ML-r²SCAN+U gives Mn₃CrO₆ (R3̄, No. 148) a bulk modulus B0 of 190 GPa. ML-r2SCAN predicts that Ir₂Au₃Mg₄ (C2/m, No. 12) has a shear modulus μ of 47.1 GPa. ML-r²SCAN+rVV10 predicts that F-43m ScPdSb(110) on R-3m TlSbTe2(10-14) (remark: this method failed a lab check) has a separation work of 1.25 J/m2. ML-r2SCAN predicts that Fe₅Sc₃(104) (P4/mmm, No. 123) has a γ_surf of 1.74 J/m2. an ML model of a dielectric-dependent hybrid + spin-orbit coupling gives the interface of NaTaO₃ with BaTiO₃, (001) orientation, at the in-plane lattice constant of CaZrO₃ (remark: this method failed a lab check) a conduction band discontinuity ΔEc (positive if higher in BaTiO₃) of -0.53 eV. ML-r²SCAN with hybrid band edges predicts that the a-Ga₀.₈Nb₀.₂O₁.₇/4H-SiC insulator-semiconductor interface (remark: a learned potential made the glass; this method failed a lab check) has a conduction band discontinuity (barrier for electrons) of -0.25 eV. ML-r²SCAN+rVV10 predicts that monoclinic CoGe(001) grown on cubic AlP(100) (remark: this method failed a lab check) has a separation work of 2.89 J/m2. ML-HSEsol predicts that In₂GeTe (P4̄m2, No. 115) has a static εr of 16.7.